Learned estimates of DFT results for known or invented materials

LiH2SeBr in Pmma by ML-r²SCAN+D4 → shear modulus of elasticity 9.1 GPa